At the ML-DFT-r2SCAN level, CeCoSb (F-43m) shows a B_0 of 91 GPa.